| compound | space group | case | functional | remark | result |
|---|---|---|---|---|---|
| Ba5Ta4O15 | P321 | - | ML-r²SCAN | - | bulk modulus K 116 GPa |
| trigonal PbMgUO₆ | P312, trigonal | - | ML-r2SCAN+U | - | CBM effective mass 3.0 m0 |
| orthorhombic Hf₄Nb₉N₉O | Cmmm, orthorhombic | - | ML-r²SCAN | - | shear modulus μ 144 GPa |
| rhombohedral copper aluminum dioxide (CuAlO₂) | R3̄m, rhombohedral | substitutional C on the O site | an ML model of the study of a defect (r2SCAN, against HSE06's band edges, with one trapped carrier's self-interaction removed) | further charges may be stable | defect formation enthalpy at mid-gap EF under the growth conditions most favourable to the defect 7.12 eV |
| ZnAlPS | I4mm | (112) surface, from the bulk band edges | ML-r2SCAN+rVV10 | - | IP 5.97 eV |
| orthorhombic Mg₃Te₄MoAt₅Br₂ | Pmc2₁, orthorhombic | - | ML-HSE06 | - | predicted electronic band gap 1.25 eV |
| orthorhombic NaHoO₂ | Pnma, orthorhombic | at T = 300 K | ML-r²SCAN | - | lattice thermal conductivity κ_pure of isotopically pure material 5.9 W/(m·K) |
| amorphous W54Ir37Pt9 | - | - | ML-r²SCAN | a learned potential made the glass | formation energy per atom 0.07 eV atom⁻¹ |
| Mg4Al2SiC6N10 | P-1 | - | ML-r²SCAN | - | shear modulus μ 50 GPa |
| monoclinic C₆H₆N₆O₃ | P2₁/m, monoclinic | (100)-oriented surface | ML-r2SCAN+rVV10 | - | surface energy 0.17 J m-2 |
| monoclinic Li₂Y₄InGe₄ | C2/m, monoclinic | - | ML-r²SCAN | - | shear modulus μ 51 GPa |
| Fm-3m KCl(110) on P-4m2 Si3Ge(112) [diamond structure (110)] | - | - | ML-r2SCAN+rVV10 with HSE06 band edges | - | ΔEv (film relative to the substrate) -4.33 eV |
| glassy As₀.₃₆Sb₀.₀₈Te₀.₃₅Se₀.₂₁ | - | - | ML-r2SCAN+D3 | a learned potential made the glass | predicted Eg excluding tail states 1.18 eV |
| Zn7CuGe8N16 | I-42d | - | ML-r²SCAN | - | effective mass of a hole (m*h) 2.40 m0 |
| hexagonal PrNiP | P6₃/mmc, hexagonal | - | ML-r²SCAN | - | shear modulus μ 58 GPa |
| Sr₂TiO₄ (001) deposited on Bi₂O₂Se (101) | - | - | ML-r2SCAN+rVV10 | this method failed a lab check | work of separation W_sep 0.75 J m-2 |
| C2/m Al2O3(100) on P4/nmm PrOBr(001) | - | - | ML-r2SCAN+rVV10 with HSE06 band edges | 4f levels left out | ΔEv (film relative to the substrate) 0.02 eV |
| Hf4CoCu3Te2Pt6 | Pmm2 | - | ML-PBEsol | - | bulk modulus K 132 GPa |
| tetragonal Zn₂VO(AsO₄)₂ | I4cm, tetragonal | (100)-oriented surface, from the bulk band edges | ML-HSE06 | - | IP 8.37 eV |
| monoclinic diantimony triselenide (Sb₂Se₃) | C2/m, monoclinic | substitutional O on the Sb site, in the growth regime where the defect forms most readily | ML-r2SCAN+rVV10 with HSE06 band edges | further charges may be stable | formation energy with the Fermi level at midgap 1.07 eV |
| amorphous W48As24P4Te24 | - | - | ML-r2SCAN+rVV10 | a learned potential made the glass | material density 10.76 g/cc |
| IrSi on top of Ge (110) | - | - | ML-r²SCAN | - | energy per unit interface area 1.10 J m-2 |
| Mn in Co at 800 K | - | - | ML-r²SCAN | - | segregation free energy at grain boundaries (ΔF_seg) -0.25 eV |
| P21/c La2SiO5(010) on I4/mmm Ba4As2O(110) | - | - | ML-r2SCAN+rVV10 with HSE06 band edges | - | ΔEv (film relative to the substrate) -3.91 eV |
| glassy Ge₀.₃₅Sb₀.₁₈Te₀.₄₇ | - | - | ML-r2SCAN+rVV10 | a learned potential made the glass | formation energy per atom 0.07 eV atom⁻¹ |
| Ti2P4S13 | P-1 | (2-13) surface | ML-r2SCAN+rVV10 | - | IP 6.15 eV |
| triclinic FrNaSr₂As₂ | P1, triclinic | - | ML-r²SCAN | - | bulk modulus K 23.8 GPa |
| amorphous Ti50La27Si14Zr9 oxide | - | - | ML-r2SCAN+rVV10 | a learned potential made the glass | Young's modulus E 100 GPa |
| monoclinic MnSnS₄ | P2/m, monoclinic | - | ML-r2SCAN+rVV10 and PBEsol+U | - | optical dielectric constant 12.9 |
| InP/InGaAs (56.25% In) heterojunction (substrate: AlAs(001)) | - | - | ML-HSE06 with spin–orbit coupling | this method failed a lab check | ΔEv (first layer relative to the second layer) -0.49 eV |
| amorphous Mg32P14Se54 | - | - | ML-r2SCAN+rVV10 | a learned potential made the glass | Young's modulus E 35.9 GPa |
| melt-quenched amorphous Co₀.₈₃Fe₀.₀₆Y₀.₀₄B₀.₀₇ | - | - | ML-r²SCAN | a learned potential made the glass | formation energy per atom 0.06 eV atom⁻¹ |